Estimates for ideal, clean interfaces

With ML-r2SCAN+rVV10, we obtain for R-3m PdCoO2(0001) on Fm-3m Pt(110) a work per unit area to separate the interface into two free surfaces of 4.29 J m-2.

With ML-r2SCAN+rVV10, we obtain for P4/nmm BaZrN2(001) on Cmcm InBr(010) a work per unit area to separate the interface into two free surfaces of 0.49 J m-2.

Calculations on Pm-3m LaMg(100) on P4/nmm TaMoN(001) with ML-r2SCAN+rVV10 yield a work per unit area to separate the interface into two free surfaces of 1.81 J m-2.

With ML-r2SCAN+rVV10, we obtain for cubic CsHgF3(110) on β-Li3Sb(100) a work per unit area to separate the interface into two free surfaces of 2.05 J m-2.

Calculations on orthorhombic CuTe(001) on face-centered cubic Au(111) with ML-r2SCAN+rVV10 yield a work per unit area to separate the interface into two free surfaces of 0.81 J m-2.

Calculations on bcc Cr(110) on cubic Laves phase YRh2(100) with ML-r2SCAN+rVV10 yield a work per unit area to separate the interface into two free surfaces of 3.7 J m-2.

Calculations on orthorhombic BaI2(100) on cubic ZrO2(110) with ML-r2SCAN+rVV10 yield a work per unit area to separate the interface into two free surfaces of 0.43 J m-2.

With ML-r2SCAN+rVV10, we obtain for a Cu(001)/MgF2(101) (rutile structure) stack (remark: this method failed a lab check: a work of adhesion's change between two substrates) a reversible work per unit area to separate the interface into two free surfaces of 0.49 J m-2.